Q: What does ML-DFT (r2SCAN) give for Cd2Ga2Si5GeTe12As6 in Cc?
A: The maximum longitudinal piezoelectric stress coefficient is 0.23 C m⁻².

Q: What does ML-DFT (r2SCAN) give for EuPtPdAu in Amm2?
A: The R at the reflectance dip is 47.6 %.

Q: What does ML-HSE06 + SOC give for the MgTe0.1875S0.8125/GaSb0.5P0.5 heterojunction, pseudomorphic on GaAs(001)?
A: The predicted bandgap of the first layer is 3.05 eV.

Task: estimate the ML-DFT (r2SCAN) result for Zr4Cu2Bi3 in Pnnm.
Answer: lowest plasmon excitation energy 15.9 eV